These calculated values have been blurred a little, so none is exact.

Approximate HSE puts the E_b for neutral pair from neutral constituents (energy released on pairing) for a pair made of a Ga-site vacancy and a substitutional O impurity at the N site in alpha-gallium mononitride at 3.86 eV.
When B in place of Ge at the interface of GaAs on Ge(001) (1.55×10¹⁴ per cm²) is treated with approximate r²SCAN, the dopant segregation energy (interface minus Ge bulk) is about -0.04 eV.
Using approximate HSE, we find that the E_b for neutral pair from neutral constituents (energy released on pairing) for a pair made of a substitutional Mg impurity at the Hf site and a substitutional Al impurity at the Hf site in monoclinic hafnium(IV) oxide (remark: the host may rearrange around Al_Hf–Mg_Hf(0)) is about 0.45 eV.
System: Mg_{i} migration in bixbyite diindium trioxide (Ia-3, #206, charge state +2); functional: approximate HSE; 3D migration energy barrier E_m: about 0.94 eV.
The table lists the approximate r²SCAN (Ansatz, on a learned potential's structure, coarse mesh) grain boundary segregation energy per defect for a (10-13) grain boundary in Ru with C in hole 1 and S for its roomy atom as -1.31 eV.
For an amorphous Ti0.33(Si,Ge)0.67 contact on Si0.5Ge0.5 (sample 4) with the Ge atom at site 1 of layer 1 (coordinated to 1 Ti, 2 Ge and 2 Si) replaced by Ga, the approximate HSE06 (VASP, unrelaxed) change in electron Schottky barrier height is 0.3 eV.
System: Fm-3m CaF2(110) on I4mm BaSrTi2O6(100) [perovskite (110)]; functional: approximate r²SCAN+rVV10 with HSE06 band edges; conduction-band edge of the film above that of the substrate: 2.77 eV.
Turning to In0.0625Ga0.9375As/In0.1875Ga0.8125As0.625P0.375 on AlAs(001), the approximate HSE06 + SOC conduction-band edge of the second layer above that of the first layer amounts to 0.0 eV.
Within approximate HSE, the E_b for neutral pair from neutral constituents (energy released on pairing) for a pair made of a Ga-site vacancy and a substitutional Se impurity at the As site in zinc-blende gallium monoarsenide (F-43m, #216) (remark: v_Ga can rearrange into a lower defect) comes to about 1.9 eV.
Our approximate r²SCAN estimate of the grain boundary segregation energy per defect for the (110) twist grain boundary (Σ = 3) of Cu with its lattice site of small atomic volume left vacant is -1.4 eV.
For a pair made of a substitutional Se impurity at the S site and a substitutional Nb impurity at the Mo site in molybdenite (moly disulfide) (P63/mmc, #194), the approximate HSE E_b for Fermi energy at the conduction band edge (energy released on pairing) is about -0.6 eV.
The table lists the approximate r²SCAN with HSE06 band edges barrier height Φ_Bn for O-terminated diamond(110) with a Na overlayer (remark: this method failed its lab check) as about 3.96 eV.
For the grain boundary segregation energy per defect of the Cu Σ5(210) grain boundary co-doped with one C atom in void 2 and one S atom in place of Cu at the roomy site, approximate r²SCAN yields -0.3 eV.
If approximate r²SCAN is used for lead substituted for germanium or silicon at the interface of Ge grown on Si(110) (0.8×10¹⁴ cm⁻²), the resulting dopant segregation energy (interface minus Si bulk) is -0.08 eV.
Going by approximate HSE, the metastable ε(-1/-2) − E_v for a pair made of a substitutional B impurity at the Si site and a substitutional B impurity at the Si site in hafnium(IV) silicate (HfSiO4) (I41/amd, #141) should be 1.3 eV.
With approximate r²SCAN, the grain boundary segregation energy per defect for a Σ13(510) grain boundary in Mo with C in hole 1 and O for its roomy atom is about -1.6 eV.
For the metastable ε(+1/0) − E_v of a substitutional F impurity at the O site in θ-aluminum(III) oxide, approximate r²SCAN yields 5.62 eV.
